ML-DFT (r2SCAN) predicts that cubic Zr2Ti4Fe3N3 in Pn-3, cubic has a shear modulus of elasticity of 114 GPa.

ML-r2SCAN+rVV10 predicts that WB(001) [I41/amd] on top of CsPbF3(100) [Pm-3m] (remark: this method failed a lab check) has an interfacial work of separation of 0.70 J m-2.

ML-r2SCAN with HSE06 band edges gives Eu on Li's site in Li3RuH7 in P42/mnm (in the growth that favours it most) (remark: further charges may be stable) a defect formation energy at mid-gap of 1.17 eV.

ML-DFT (r2SCAN) gives a-Ge49Se26S16Zn9 (remark: a learned potential made the glass) an ε(0) of 19.7.

ML-DFT (r2SCAN) gives orthorhombic Ta2B4TePt in Pnma, orthorhombic a B0 of 89 GPa.

ML-DFT (r2SCAN) gives orthorhombic LaMg2TaN4 in Pnma, orthorhombic an ion-clamped dielectric constant (r²SCAN) of 5.57.

ML-DFT (r2SCAN) predicts that the V3Sb/GaN(10-10) metal-semiconductor junction has an interface energy per unit area of 1.45 J m-2.

ML-r2SCAN with HSE06's shift gives amorphous Al74Si18Ni8 oxynitride with 50% N (remark: a learned potential made the glass; this method failed a lab check) an estimated Tauc gap of 4.01 eV.

ML-DFT (r2SCAN) predicts that tetragonal MgZnCd2Si2Te8 in I-4, tetragonal has a B0 of 30.6 GPa.

ML-DFT (r2SCAN) predicts that amorphous Al65In35 oxide (remark: a learned potential made the glass) has an ε(0) of 11.1.

ML-DFT (r2SCAN) gives the (01-15) surface of rhombohedral Li4Sn3S8 in R-3m, rhombohedral a surface energy per unit area of 0.38 J m-2.

ML-DFT (r2SCAN) gives the neutral lithium vacancy (VLi) in orthorhombic Li4La3Ge4 in Immm, orthorhombic (Li-rich) a formation energy E_f of 1.23 eV.